# ML estimates for known or invented materials (not first-principles results)

ML-r²SCAN predicts that ZnAsReON3 in P-4m2 has a magnetic moment of 0.000 μ_B/atom.